{"compound": "Y9Zr4Al7C16", "space_group": "R3m", "system": "(0001) surface", "method": "ML-RPBE", "RPBE Ead(OH) [eV]": -1.66}
{"compound": "Se0.52As0.35Si0.13 glass", "method": "ML-r2SCAN+D3", "remark": "a learned potential made the glass", "predicted band gap excluding tail states [eV]": 1.85}
{"compound": "magnesium silicon yttrium oxynitride glass (Mg0.44Si0.34Y0.22O0.967N0.322)", "method": "ML-HSE06", "remark": "a learned potential made the glass", "predicted electronic band gap taking tail states into account [eV]": 4.10}
{"compound": "ordered W0.75Mo0.25C", "space_group": "Fmm2", "method": "ML-r2SCAN, quasi-harmonic to first order", "average linear CTE at 300 K (r2SCAN) [ppm/°C]": 3.9}
{"compound": "UFeGe (140)", "space_group": "Amm2", "method": "ML-r2SCAN", "electron work function [eV]": 3.59}
{"compound": "In2NbO3 (001)", "space_group": "P-1", "method": "ML-r2SCAN", "DFT-r2SCAN adsorption energy of atomic hydrogen [eV]": 0.17}
{"compound": "ThAcN2I", "space_group": "P21/m", "method": "ML-r2SCAN+rVV10", "formation energy per atom [eV/atom]": -1.87}
{"compound": "MgIn2SnN4", "space_group": "Pmn21", "method": "ML-r2SCAN", "shear modulus [GPa]": 61}
{"compound": "Mg2Al4Sn15Ru3Rh6 (011)", "space_group": "Pm", "method": "ML-r2SCAN", "electron work function [eV]": 4.30}
{"compound": "MnFeP", "space_group": "P3m1", "system": "Mn–Fe exchange defect, charge: 0", "method": "ML-r2SCAN", "antisite pair formation energy (nearby sites) [eV]": 0.17}
{"compound": "AlGaN (50% Al)/InGaN (18.75% In) interface on AlN(0001)", "method": "ML-HSE06 + spin-orbit coupling", "remark": "this method failed a lab check", "ΔEv (Al0.5Ga0.5N relative to In0.1875Ga0.8125N) [eV]": -0.75}
{"compound": "HfMn3Pd12", "space_group": "Im-3m", "method": "ML-r2SCAN", "free-carrier plasma frequency [eV]": 4.16}
{"compound": "a-SbYO4 gate dielectric on GaAs", "method": "ML-r2SCAN with hybrid band edges", "remark": "a learned potential made the glass; this method failed a lab check", "ΔEc (SbYO4 relative to GaAs) [eV]": 0.48}
{"compound": "SrTiKSe3 (001)", "space_group": "Cmcm", "system": "from the bulk band edges", "method": "ML-HSE06", "E_vac − E_VBM [eV]": 4.40}
{"compound": "Im-3m Fe(110) on P42/nmc ZrO2(101), fit 3", "method": "ML-r2SCAN+rVV10 with HSE06 band edges", "remark": "this method failed a lab check", "ΦBn [eV]": 1.61}
{"compound": "LiW2O4I2Br3", "space_group": "C2/c", "method": "ML-r2SCAN+rVV10", "conduction-band effective mass [m_0]": 1.12}
{"compound": "Ge0.55S0.27Te0.18 glass", "method": "ML-r2SCAN with HSE06's shift", "remark": "a learned potential made the glass; this method failed a lab check", "predicted Eg (Tauc) [eV]": 0.48}
{"compound": "molybdenum dioxydibromide", "space_group": "Cc", "method": "ML-HSE06", "electronic part of the relative permittivity (εel)": 4.79}
{"compound": "amorphous H39Ti33Hf28 oxide", "method": "ML-r2SCAN+rVV10", "remark": "a learned potential made the glass", "density [g cm⁻³]": 5.80}
{"compound": "Fm-3m Li2S(110) on Fm-3m ZrS2(110), fit 2", "method": "ML-r2SCAN+rVV10", "remark": "this method failed a lab check", "work of separation [J m-2]": 0.63}
{"compound": "magnesium selenide", "space_group": "F-43m", "method": "ML-GW (G0W0 from r2SCAN)", "predicted bandgap [eV]": 4.65}
{"compound": "Sc7Fe2Se2", "space_group": "Imm2", "system": "Fe and Sc on each other's sites, charge: 0", "method": "ML-r2SCAN", "antisite pair formation energy (nearby sites) [eV]": 2.12}
{"compound": "YHfMnNbMo8", "space_group": "Cm", "method": "ML-r2SCAN", "incompressibility [GPa]": 184}
{"compound": "Cd0.125Mg0.875S/GaAs0.8125Sb0.1875 on Ge(110)", "method": "ML-HSE06 + spin-orbit coupling", "remark": "this method failed a lab check", "ΔEc (GaAs0.8125Sb0.1875 relative to Cd0.125Mg0.875S) [eV]": -0.31}
{"compound": "SrMo2O7", "space_group": "P-1", "method": "ML-r2SCAN+rVV10", "remark": "without LO-TO splitting", "maximum zone-center phonon frequency (no LO-TO splitting) [1/cm]": 978}
{"compound": "InGaAs (93.75% In)/In0.5625Al0.4375As0.6875Sb0.3125 interface on AlSb(001)", "method": "ML-HSE06 + spin-orbit coupling", "remark": "this method failed a lab check", "ΔEv (In0.9375Ga0.0625As relative to In0.5625Al0.4375As0.6875Sb0.3125) [eV]": -0.06}
{"compound": "magnesium metaniobate", "space_group": "P-3m1", "method": "ML-r2SCAN", "electronic part of the relative permittivity (εel)": 4.73}
{"compound": "copper cobalt tin sulphide", "space_group": "P1", "method": "ML-r2SCAN", "shear modulus [GPa]": 31.8}
{"compound": "InSnS3", "space_group": "P-31m", "method": "ML-HSE06+D3", "formation energy per atom [eV/atom]": -0.50}
{"compound": "ScSiSe3", "space_group": "R-3", "system": "substitutional F impurity at the Se site, growth conditions giving the lowest defect formation energy", "method": "ML-r2SCAN+rVV10 with HSE06 band edges", "remark": "further charges may be stable", "formation energy with the Fermi level at midgap [eV]": 1.27}
{"compound": "CaZn2(AsO4)2", "space_group": "P-1", "method": "ML-r2SCAN", "directionally averaged lattice thermal conductivity κl at 300 K for a monoisotopic composition (Peierls–Boltzmann equation, r2SCAN) [W m-1 K-1]": 1.95}
{"compound": "La2InSbO7", "space_group": "Imma", "method": "ML-HSE06", "electronic part of the relative permittivity (εel)": 3.96}